Rough figures, taken from calculations and perturbed at random

[approximate HSE06] BN, interstitial Ca in the +2 charge state, hexagonal: migration barrier (within the (0 0 1) plane) = 0.63 eV
[approximate r2SCAN] HfSiO4, Ga_i in charge state +1, zircon-type: migration barrier (along [0 0 1]) = 0.18 eV
[approximate r2SCAN] HfO2 [P21/c], interstitial He diffusion, monoclinic, charge 0: migration enthalpy (within the (1 0 0) plane) = 1.55 eV
[approximate r2SCAN] Nb [Im-3m], Ge(Nb) diffusing via V(Nb), bcc: migration barrier (in all three dimensions) = 0.53 eV
[approximate HSE06] wurtzite BeO, Zr interstitial in the +2 charge state (remark: If the spin changes on the way, to 2 unpaired electrons, the barrier in r2SCAN could be as low as 1.98 eV): activation energy for migration (within the (0 0 1) plane) = 1.9 eV
[approximate r2SCAN] Y2O3 [Ia-3], vacancy-mediated fluorine diffusion, bixbyite, on O's site, paired with a vacancy of O, charge +3 (remark: The guest and the vacancy have formal charges of one sign, so they may repel, and be kept together only by the definition): migration barrier (in all three dimensions) = 1.69 eV
[approximate r2SCAN] CaF2 [Fm-3m], interstitial beryllium diffusion, fluorite-type, charge +2: kinetic barrier to long-range diffusion (in all three dimensions) = 0.65 eV
[approximate r2SCAN] HfZrO4, Co on interstitial sites in charge state 0, ordered ferroelectric, unpaired electrons: 1: migration barrier (along [1 0 0]) = 1.63 eV
[approximate HSE06] ZnO [P63mc], Ca interstitial in the +2 charge state, wurtzite (remark: In r2SCAN a form with the displaced host atom further from the guest, or the host further rearranged, lies up to 0.3 eV below the lowest compact form): migration barrier (within the (0 0 1) plane) = 0.78 eV
[approximate r2SCAN] rhombohedral LaAlO3, Pd interstitial in charge state 0: migration barrier (in all three dimensions) = 0.62 eV
[approximate r2SCAN] BAs, mobile interstitial H with charge -1, zinc-blende: activation energy for migration (in all three dimensions) = 1 eV
[approximate r2SCAN] ZnS, Cu(Zn) diffusing via V(Zn) in charge state -2, zinc-blende, unpaired electrons: 1: long-range migration barrier (in all three dimensions) = 1.27 eV
[approximate HSE06] MoS2, Ni_i with charge 0, bulk 2H: energy barrier for diffusion (excluding formation) (within the (0 0 1) plane) = 1.01 eV
[approximate r2SCAN] α-quartz SiO2, +1 state of Br_int: energy barrier for diffusion (excluding formation) (along [0 0 1]) = 0.36 eV
[approximate r2SCAN] SiC (carborundum) [F-43m, #216], interstitial vanadium diffusion, 3C, charge state +2, unpaired electrons: 3 (remark: If the spin changes on the way, to 1 unpaired electrons, the barrier in r2SCAN could be as low as 2.49 eV; If the spin changes on the way, to 1 unpaired electrons, the barrier in HSE06 could be as low as 2.58 eV): E_mig for 3D diffusion = 3.03 eV
[approximate HSE06] InGaAs2 [P-4m2], P migration by the interstitial mechanism, ordered zinc-blende, charge +1: migration barrier (within the (0 0 1) plane) = 0.87 eV
[approximate r2SCAN] rhombohedral LiTaO3, +4 state of the interstitial Ru atom, unpaired electrons: 2 (remark: In r2SCAN the search met a form with two or more host atoms on other elements' sites, 1.9 eV under the path's top): migration energy (in all three dimensions) = 2.67 eV
[approximate r2SCAN] C, Ti(i) in charge state 0, diamond-cubic: migration barrier (in all three dimensions) = 1.44 eV
[approximate HSE06] ZrSiO4 [I41/amd], interstitial Mo diffusion, zircon-type, charge +6: hopping barrier for long-range diffusion (along [0 0 1]) = 1.48 eV
[approximate HSE06] litharge-type SnO, N atom at an interstitial site in charge state -1 (remark: In r2SCAN a form with the displaced host atom further from the guest, or the host further rearranged, lies up to 0.5 eV below the lowest compact form): activation energy for migration (within the (0 0 1) plane) = 1.78 eV
[approximate HSE06] GeO2, vacancy-assisted Sr on Ge sites (with V_Ge) carrying total charge -6, rutile (remark: The guest and the vacancy have formal charges of one sign, so they may repel, and be kept together only by the definition): activation energy for migration (along [1 1 0]) = 2.48 eV
[approximate r2SCAN] Al2O3 [R-3c], Ge_i in charge state 0, corundum: migration barrier (within the (0 0 1) plane) = 2.13 eV
[approximate r2SCAN] Ni [Fm-3m], vanadium migration by the vacancy mechanism, fcc, on Ni's site, paired with a vacancy of Ni: Em (3D) = 1.19 eV
[approximate r2SCAN] ZnSe [F-43m], Pd migration by the interstitial mechanism, zinc-blende, charge 0 (remark: The lowest form's or the saddle's largest moves, in the smaller cell and then in HSE06, add up to over 0.8 Å, so HSE06's value is less sure): migration barrier (in all three dimensions) = 0.04 eV